Machine-learning estimates, not calculations

[ML-estimated HSE06] 4H-SiC, S substituting for C as a nearest neighbour of Ge on the C sublattice (remark: shallow levels aren't counted): thermodynamic +2/+1 level above the valence band = 2.6 eV
[ML-HSE06] wurtzite GaN [P63mc], Hf-on-Ga substitution and the Cl_N substitutional defect side by side (remark: shallow levels aren't counted): transition level above valence band (+3/+1) = 2.39 eV
[ML-HSE06] monoclinic HfO2 [P21/c], 1NN complex of the Cu-on-Hf substitution with a single Cr interstitial (remark: shallow levels aren't counted): ε(-2/-3) above the valence band maximum = 4.68 eV
[ML-predicted HSE06] β-Si3N4, nearest-neighbor pair of Ga replacing a N atom and C on the N site (remark: shallow levels aren't counted): ε(+1/0) above the valence band maximum = 2.06 eV
[surrogate HSE06] θ-Al2O3, F on the O sublattice immediately neighbouring substitutional Ba on the Al site: neutral complex dissociation energy = 6.25 eV
[surrogate HSE06] bulk hexagonal BN, La on B's site next to Re on B's site (remark: shallow levels aren't counted): (+2/+1) level measured from the valence band maximum = 2 eV
[ML-predicted HSE06] monoclinic ZrO2 [P21/c], nearest-neighbor pair of a H_i interstitial and silicon replacing an oxygen atom (remark: shallow levels aren't counted): transition level below conduction band (+3/+1) = 2.5 eV
[ML-predicted HSE06] Hf0.5Zr0.5O2 in hafnia's polar orthorhombic form, with Hf and Zr in alternate (001) planes, extra, interstitial Cu atom beside Ga in place of one Zr atom: energy lowering upon pairing, Ga_Zr(-2) + Cu_i(-1) → Ga_Zr–Cu_i(-3) = 0.55 eV